Approximate values from a learned model for real and hypothetical materials.

Q: What does ML-r²SCAN+U give for GaFe3Cu2AuO10 in C2/c?
A: The rigidity modulus is 66 GPa.

Q: What does ML-r²SCAN with HSE06 band edges give for a vacancy on the Nb sublattice (VNb) in BaGaNbO<sub>5</sub> in C2/c (remark: further charges may be stable)?
A: The acceptor level (0/−) above E<sub>v</sub> is 1.80 eV.

Q: What does ML-DFT (r2SCAN) give for the (013) surface of HfZrSnO6 in Pna21?
A: The E<sub>surf</sub> is 1.54 J/m^2.

Task: estimate the ML-r²SCAN+rVV10 result for the (0 0 1) face of NF<sub>5</sub> in Pnma (from the bulk band edges).
Answer: IP 10.20 eV

Q: What does ML-r²SCAN+U give for BaRa4Fe5O15 in Cmmm?
A: The rigidity modulus is 74 GPa.

Task: estimate the ML-r²SCAN with HSE06 band edges result for the Si(110)/Pt<sub>3</sub>Sn interface, with interfacial S (remark: this method failed a lab check).
Answer: Schottky barrier height for electrons 0.47 eV

Q: What does ML-r²SCAN+rVV10 give for amorphous 46P<sub>2</sub>O<sub>5</sub>·38.7ZrO<sub>2</sub>·11.3Al<sub>2</sub>O<sub>3</sub>·4La<sub>2</sub>O<sub>3</sub> (remark: a learned potential made the glass)?
A: The density (d) is 3.31 g/cm^3.

Q: What does ML-HSE06 + SOC give for In<sub>x</sub>Ga<sub>1−x</sub>As (x = 0.4375)/AlAs<sub>1−x</sub>Sb<sub>x</sub> (x = 0.3125), (001) orientation, at the in-plane lattice constant of GaAs (remark: this method failed a lab check)?
A: The conduction band discontinuity ΔE<sub>c</sub> (positive if higher in AlAs<sub>0.6875</sub>Sb<sub>0.3125</sub>) is 0.40 eV.

Task: estimate the ML-r²SCAN+rVV10 with HSE06 band edges result for monolayer GaTe on CoSi2(111) (remark: this method failed a lab check).
Answer: Schottky barrier height for electrons 1.27 eV

Q: What does ML-DFT (r2SCAN) give for NbSiGeN<sub>2</sub>O<sub>3</sub> in P1?
A: The bulk modulus B<sub>0</sub> is 128 GPa.

Task: estimate the ML-DFT (r2SCAN) result for amorphous Ge66Ga34 oxide (remark: a learned potential made the glass).
Answer: DC dielectric constant 7.8

Q: What does ML-r²SCAN+rVV10 give for amorphous Al79Mg21 oxynitride with 18% N (remark: a learned potential made the glass)?
A: The density (d) is 3.04 g/cm^3.